Estimated by a model fitted to DFT

[surrogate HSE06] 4H-SiC, F–Cl defect pair (F_C–Cl_Si) (remark: shallow levels aren't counted): transition level above valence band (+4/+3) = 0.32 eV
[surrogate HSE06] θ-Al2O3 (C2/m), Ga on O's site next to interstitial Co (remark: shallow levels aren't counted): transition level above valence band (+1/0) = 3.52 eV
[ML-predicted HSE06] ferroelectric orthorhombic HfO2, Cr–F defect pair (Cr_i–F_O) (remark: shallow levels aren't counted): transition level above valence band (-3/-4) = 6.01 eV
[estimated HSE06] rutile TiO2 (P42/mnm, no. 136), Co–Re defect pair (Co_i–Re_Ti) (remark: shallow levels aren't counted): transition level above valence band (+1/0) = 2.95 eV
[ML-estimated HSE06] diamond cubic Si (Fd-3m), vacancy of Si next to interstitial Cr (remark: shallow levels aren't counted): transition level above valence band (0/-1) = 0.75 eV
[ML-predicted HSE06] C (Fd-3m), Sb on C's site next to interstitial Cl (remark: shallow levels aren't counted): transition level above valence band (+2/+1) = 1.74 eV
[ML-predicted HSE06] AlN, P–Mn defect pair (P_N–Mn_Al) (remark: shallow levels aren't counted): transition level above valence band (0/-1) = 2.86 eV